# Values estimated by a neural network for real and hypothetical materials

ML-r²SCAN run on CdGeO5Sn (space group C2/c, #15) finished: stiffness matrix element C66 = 40.2 GPa
ML-r²SCAN run on Zr3Bi (space group I4/mmm) finished: stiffness matrix element C66 = 66.5 GPa
ML-r2SCAN+U+rVV10 run on F3Mn2Sb3Se5 (space group P-1, #2) finished: stiffness matrix element C66 = 19.4 GPa
ML-r²SCAN run on Al3Sc3Zn (space group C2/m, #12) finished: stiffness matrix element C66 = 62.0 GPa